Machine-learning estimates, not calculations

ML-r2SCAN+rVV10 predicts that P-421c Pd4S(110) on Aem2 Ta3S2(010) has a W_sep of 1.68 J/m2.
ML-r2SCAN+rVV10 gives TaN (11-20) (P-6m2)/ZrPtGe (001) a W_sep of 3.23 J/m2.
ML-r2SCAN+rVV10 predicts that YMg (100)/FeP2 (101) (remark: this method failed a lab check: work of separation) has a W_sep of 3.45 J/m2.
ML-r2SCAN+rVV10 predicts that NbSe2 (0001)/Mo (100) has a W_sep of 2.71 J/m2.
ML-r2SCAN+rVV10 predicts that Ta2AlC (0001)/NbSi2 (0001) has a W_sep of 5.15 J/m2.
ML-r2SCAN+rVV10 predicts that Ag (100)/PbS (100) (remark: this method failed a lab check: work of separation) has a W_sep of 0.96 J/m2.
ML-r2SCAN+rVV10 predicts that Fm-3m Pt(100) on F-43m SiC(110) (remark: this method failed a lab check: work of separation) has a W_sep of 4.13 J/m2.
ML-r2SCAN+rVV10 gives Cu2CdSnTe4 (101)/ScNiBi (110) a W_sep of 1.46 J/m2.